Machine-learning estimates, not calculations

* 4H-SiC, B–Bi defect pair (B_C–Bi_C): ML-HSE06 association energy ((B_C–Bi_C) (q = 0) formed from B_C (q = -1) + Bi_C (q = +1), positive = bound) 0.74 eV
* beta-Ga2O3, Mo–Sn defect pair (Mo_Ga–Sn_Ga): ML-predicted HSE06 association energy (E_F at the CBM, positive = bound) -0.03 eV
* zinc-blende Si0.5Ge0.5, F–O defect pair (F_Ge–O_i), alloy with ordered site occupancy: surrogate HSE06 association energy (neutral pair from neutral constituents, positive = bound) 1.43 eV
* alpha-quartz SiO2 (P3221), Al on Si's site next to Be on Si's site: estimated HSE06 association energy ((Al_Si–Be_Si) (q = 0) formed from Al_Si (q = 0) + Be_Si (q = 0), positive = bound) 1.42 eV